Crystal  Space group  Method  Estimated band gap [eV]
orthorhombic Sr$_{2}$CdAsP  Cmc2$_{1}$, orthorhombic  ML-HSE06  1.42
orthorhombic Y$_{2}$ScO$_{3}$F$_{3}$  Immm, orthorhombic  ML-GW (G0W0@r2SCAN)  7.20
rhombohedral K$_{3}$MnIr$_{3}$S$_{8}$  R-3m, rhombohedral  ML-HSE06  1.33
triclinic Sr$_{4}$Zr$_{2}$Sb$_{2}$O$_{13}$  P1, triclinic  ML-HSE06  5.49
orthorhombic Au$_{3}$As  Pnma, orthorhombic  ML-HSE06  0.00
NaScGaTi2N5  P3m1  ML-HSE06  1.32
orthorhombic rubidium magnesium fluoride  Pnma, orthorhombic  ML-HSE06  9.33
orthorhombic ordered CdSe$_{0.25}$S$_{0.75}$  Pmn2$_{1}$, orthorhombic  ML-HSE06  2.04